Properties predicted by machine learning for real and hypothetical materials (not first-principles results).

Crystal, Symmetry, Method, Mean electron mass [m_e]
AgBaInTe₃, "P2₁/m, monoclinic", ML-r2SCAN+rVV10, 0.29
Gd3B2PN6, P2221, ML-HSE06 with spin-orbit coupling where it matters, 1.19
AuTa2F12, P-1, ML-r2SCAN+rVV10, 33
La(SH)S, P21/m, ML-DFT-r2SCAN, 1.10
Cu₂MgTe₂, "P3̄m1, trigonal", ML-DFT-r2SCAN, 0.263
F₄Na₆O, "P2₁, monoclinic", ML-r2SCAN+rVV10, 0.54
Al₂Cl₁₁CrTi, "P2/c, monoclinic", ML-r2SCAN+U+rVV10, 23.3
C16H14O4, P-1, ML-r2SCAN+rVV10, 5.0
Li4Bi2O5, P-1, ML-DFT-r2SCAN, 0.96
B₂MgSe₄, "Pbcn, orthorhombic", ML-DFT-r2SCAN, 0.68
CaI₂ (calcium diiodide), "C2/m, monoclinic", ML-r2SCAN+rVV10, 0.76
Ga₃InSe₄, "P6₃mc, hexagonal", ML-r2SCAN+rVV10, 0.204
KSc2InS4, P2/m, ML-DFT-r2SCAN, 0.91
C₁₃H₆F₅NO₂, "P1̄, triclinic", ML-r2SCAN+rVV10, 6.6
CsNaAg2HgH2S4, P-1, ML-DFT-r2SCAN, 0.36
CuLi₂S₄Ta, "P4̄2m, tetragonal", ML-r2SCAN+rVV10, 1.65